{"compound": "Cr3LiS3", "space_group": "P63/m, No. 176", "method": "ML-r2SCAN", "mean electron mass [electron masses]": 1.20}
{"compound": "BaSi7As10", "space_group": "P2/c, No. 13", "system": "As_i center", "method": "ML-HSE06", "remark": "further charges may be stable", "transition level above valence band (+1/0) [eV]": 0.81}